film of largely disordered MgSr on a-HfO2, with 7 interfacial O atoms per nm² by ML-DFT (r2SCAN) (remark: a learned potential made the glass) => unrelaxed work of separation 3.3 J/m^2
film of Fe3W on a-Al2O3, with 7 interfacial O atoms per nm² by ML-DFT (r2SCAN) (remark: a learned potential made the glass) => unrelaxed work of separation 1.9 J/m^2
Hf3Mo on amorphous Al2O3 with 4.5 O/nm² between them by ML-DFT (r2SCAN) (remark: a learned potential made the glass) => unrelaxed work of separation 3.0 J/m^2
film of AlTa on a-Al2O3 by ML-DFT (r2SCAN) (remark: a learned potential made the glass) => unrelaxed work of separation 1.8 J/m^2
NiSc on amorphous HfO2 by ML-DFT (r2SCAN) (remark: a learned potential made the glass) => unrelaxed work of separation 3.5 J/m^2
film of crystalline magnesium on a-Al2O3 by ML-DFT (r2SCAN) (remark: a learned potential made the glass) => unrelaxed work of separation 1.8 J/m^2
film of Sr3Au on a-SiO2 by ML-DFT (r2SCAN) (remark: a learned potential made the glass) => unrelaxed work of separation 2.6 J/m^2
film of Bi3Zr on a-Al2O3 by ML-DFT (r2SCAN) (remark: a learned potential made the glass) => unrelaxed work of separation 0.4 J/m^2
film of BeRe on a-HfO2 by ML-DFT (r2SCAN) (remark: a learned potential made the glass) => unrelaxed work of separation 3.3 J/m^2
film of Al3Au on a-ZrO2 by ML-DFT (r2SCAN) (remark: a learned potential made the glass) => unrelaxed work of separation 2.2 J/m^2
Ni3V on amorphous HfO2 by ML-DFT (r2SCAN) (remark: a learned potential made the glass) => unrelaxed work of separation 2.3 J/m^2
film of LaPt on a-Al2O3, with 4.5 interfacial O atoms per nm² by ML-DFT (r2SCAN) (remark: a learned potential made the glass) => unrelaxed work of separation 2.8 J/m^2
La3Ir on amorphous Al2O3 with 2 O/nm² between them by ML-DFT (r2SCAN) (remark: a learned potential made the glass) => unrelaxed work of separation 3.0 J/m^2
film of Ga3Sr on a-HfO2 by ML-DFT (r2SCAN) (remark: a learned potential made the glass) => unrelaxed work of separation 1.8 J/m^2
film of crystalline Tc3Mg on a-Al2O3 by ML-DFT (r2SCAN) (remark: a learned potential made the glass) => unrelaxed work of separation 2.5 J/m^2
film of crystalline W3ScN4 on a-Al2O3, with 2 interfacial O atoms per nm² by ML-DFT (r2SCAN) (remark: a learned potential made the glass) => unrelaxed work of separation 2.9 J/m^2
film of crystalline YTaN2 on a-HfSiO4, with 2 interfacial O atoms per nm² by ML-DFT (r2SCAN) (remark: a learned potential made the glass) => unrelaxed work of separation 2.6 J/m^2
crystalline Ta3W on amorphous ZrO2 by ML-DFT (r2SCAN) (remark: a learned potential made the glass) => unrelaxed work of separation 3.7 J/m^2
Ga3Rh on amorphous SiO2 by ML-DFT (r2SCAN) (remark: a learned potential made the glass) => unrelaxed work of separation 0.1 J/m^2
film of crystalline Ni3Tc on a-Al2O3, with 4.5 interfacial O atoms per nm² by ML-DFT (r2SCAN) (remark: a learned potential made the glass) => unrelaxed work of separation 1.9 J/m^2
film of crystalline Hf3AuN4 on a-ZrO2, with 7 interfacial O atoms per nm² by ML-DFT (r2SCAN) (remark: a learned potential made the glass) => unrelaxed work of separation 5.0 J/m^2
crystalline Ir3Re on amorphous ZrO2 by ML-DFT (r2SCAN) (remark: a learned potential made the glass) => unrelaxed work of separation 1.9 J/m^2
film of Ta3Zr on a-ZrO2, with 7 interfacial O atoms per nm² by ML-DFT (r2SCAN) (remark: a learned potential made the glass) => unrelaxed work of separation 3.0 J/m^2
film of crystalline Hf3AlC4 on a-HfSiO4 by ML-DFT (r2SCAN) (remark: a learned potential made the glass) => unrelaxed work of separation 2.3 J/m^2